{"compound": "amorphous La26.7Hf8.5Al7.2O36.8N20.7", "method": "ML-r²SCAN with HSE06's shift", "remark": "a learned potential made the glass; this method failed a lab check", "predicted optical band gap Eg from the Tauc plot [eV]": 3.3}
{"compound": "Pt6TaZn", "space_group": "P4/mmm", "method": "ML-r2SCAN", "incompressibility [GPa]": 256}
{"compound": "SiY3", "space_group": "Pm-3n", "method": "ML-r2SCAN", "G [GPa]": 35}
{"compound": "film of cubic Co2MnSi(111) on trigonal SnSe2(0001)", "method": "ML-r²SCAN+rVV10 with HSE06 band edges", "remark": "this method failed a lab check", "n-type SBH [eV]": 0.2}
{"compound": "N2Nb3Ti3", "space_group": "P6322", "method": "ML-r2SCAN", "enthalpy of formation [eV per atom]": -0.9}
{"compound": "amorphous Zr-W-O (cation ratio Zr:W = 89:11)", "method": "ML-r²SCAN+rVV10", "remark": "a learned potential made the glass", "formation energy per atom [eV per atom]": -3.5}
{"compound": "Ge2Re", "space_group": "Fm-3m", "method": "ML-r2SCAN", "plasma frequency ωp [eV]": 6.2}
{"compound": "AlP1−xSbx (x = 0.75)/InxGa1−xAs (x = 0.5) heterojunction, coherently strained to (001)-oriented InP", "method": "ML-HSE06+SOC", "remark": "this method failed a lab check", "conduction band lineup (In0.5Ga0.5As measured from AlP0.25Sb0.75) [eV]": -0.8}
{"compound": "B(NO3)3·6H2O", "space_group": "P-1", "method": "ML-r²SCAN+rVV10", "effective mass of electrons [m₀]": 18}
{"compound": "amorphous SiO2–HfO2 dielectric stack incorporating a layer of Gd–W–O with cation fractions of 75% Gd and 25% W", "method": "ML-r2SCAN", "remark": "a learned potential made the glass; this method failed a lab check; the HfO2 is largely crystalline", "ΔVth [V]": -0.31}
{"compound": "C12H10BrNO", "space_group": "P-1", "method": "ML-HSE06", "predicted Eg [eV]": 3.7}
{"compound": "potassium wolframate (K2WO4)", "space_group": "Fd-3m", "method": "ML-r²SCANh", "remark": "without LO-TO splitting", "highest phonon wavenumber at q = 0 (without LO–TO splitting) [cm^-1]": 966}
{"compound": "MgS0.25Se0.625Te0.125/In0.25Ga0.75As0.75Sb0.25 heterojunction, coherently strained to (001)-oriented InP", "method": "ML-HSE06+SOC", "remark": "this method failed a lab check", "conduction band lineup (In0.25Ga0.75As0.75Sb0.25 measured from MgS0.25Se0.625Te0.125) [eV]": -0.9}
{"compound": "Ag32Se8S7O", "space_group": "C2", "method": "ML-r²SCAN+rVV10", "Tr(κL)/3 of the isotopically pure material at 300 K (BTE, r2SCAN functional) [W/(m·K)]": 0.31}
{"compound": "amorphous Se-Ge-Si-Ga (37 at.% Ge, 13 at.% Si and 12 at.% Ga, balance Se)", "method": "ML-HSE06", "remark": "a learned potential made the glass", "predicted Eg excluding tail states [eV]": 1.8}
{"compound": "AlFe2Si", "space_group": "P4/mmm", "system": "(Al_Si + Si_Al) defect complex, charge: 0", "method": "ML-r2SCAN", "E_f (close antisite pair) [eV]": 0.0}